Crystal; Space group; Case; Method; Remark; Result
a-Lu0.7Zr0.3O1.65/4H-SiC; -; -; ML-r2SCAN with hybrid band edges; "a learned potential made the glass; this method failed a lab check"; conduction-edge offset (barrier for electrons) 0.30 eV
junction between β-Ga0.5Al1.5O3 and β-AlGaO3 on β-Al1.5Ga0.5O3(010); -; -; an ML model of a dielectric-dependent hybrid + spin-orbit coupling; this method failed a lab check; valence band offset ΔEv (positive if lower in β-AlGaO3) -0.13 eV
a-As5Se73Si22; -; -; ML-HSE06; a learned potential made the glass; predicted band gap excluding tail states 2.68 eV
Rb2NaBiCl6; P21/c; -; ML-r2SCAN+rVV10; -; mh* 5.7 mₑ
Fe5CoNi6; Immm; (110) surface; ML-RPBE; -; ΔE_H (RPBE) -0.44 eV
Y5Sn3/Si(110) Schottky contact, with interfacial Zn; -; -; ML-r2SCAN; -; interfacial energy 0.15 J/m²
junction between GaSb and In0.375Al0.625As0.6875Sb0.3125 on GaSb(001); -; -; ML-HSE06 + spin-orbit coupling; this method failed a lab check; conduction band offset ΔEc (positive if lower in GaSb) -0.06 eV
ZrMgTe3 (010) surface; Pc; -; ML-r2SCAN+rVV10; -; work function φ 4.96 eV
TaNi3/ZnO(000-1) Schottky contact; -; -; ML-r2SCAN; -; interfacial energy 0.53 J/m²
a-Al2O3–Ru3Sb interface; -; -; ML-r2SCAN; "a learned potential made the glass; this method failed a lab check"; metal gate effective work function 4.58 eV
SrClSF; P4/nmm; native F interstitial; ML-HSE06; further charges may be stable; (−1/0) CTL above the VBM 1.08 eV
PuGd2O5; P21/c; -; ML-HSE06, on the structure from r2SCAN+U; -; optical permittivity ε_opt 4.34
SnNbZr; Pnma; -; ML-r2SCAN; -; plasma energy 2.95 eV
junction between Cd0.0625Zn0.9375Te and ZnSe on InP(001); -; -; ML-HSE06 + spin-orbit coupling; this method failed a lab check; valence band offset ΔEv (positive if lower in ZnSe) 0.90 eV
MoTi2B2; P4/mbm; -; ML-r2SCAN; -; ρ(300 K) 14.5 uOhm cm
HfMo2/AlN(0001) Schottky contact; -; -; ML-r2SCAN with HSE06 band edges; this method failed a lab check; Ec − EF at the interface 3.05 eV
tetragonal AgLaOS(001)/palmierite-type Ba3V2O8(0001) interface; -; -; ML-r2SCAN+rVV10 with HSE06 band edges; -; valence band offset ΔEv (positive if lower in Ba3V2O8) 2.32 eV
IrInNa2S4; P2/c; antisite S on the Na sublattice, at the defect's most favorable μ limit; ML-r2SCAN with HSE06 band edges; further charges may be stable; formation energy with the Fermi level at midgap 1.67 eV
a-Y0.5Ti0.5O1.27N0.32/GaN; -; -; ML-r2SCAN with hybrid band edges; "a learned potential made the glass; this method failed a lab check"; conduction-edge offset (barrier for electrons) 0.77 eV
Tl(10-10)/1L SnS junction; -; -; ML-r2SCAN+rVV10 with HSE06 band edges; this method failed a lab check; Ec − EF at the interface 0.66 eV
Au5Cu (11-2) surface; C2/m; -; an ML model of the study of adsorption in HSE06+D4 (starting from r2SCAN's structures); -; HSE06-D4 adsorption energy of CO -0.72 eV
cubic Laves phase ZrW2(110)/rhombohedral Ga7Te10(01-12) interface; -; -; ML-r2SCAN+rVV10; this method failed a lab check; work of separation W_sep 2.93 J/m²
a-Nb0.9Ga0.1Se2.4/GaN; -; -; ML-r2SCAN with hybrid band edges; "a learned potential made the glass; this method failed a lab check"; conduction-edge offset (barrier for electrons) 0.83 eV
copper(I) tetrathiomolybdate; I-42m; -; ML-r2SCAN; without LO-TO splitting; highest Γ-point phonon frequency 458 1/cm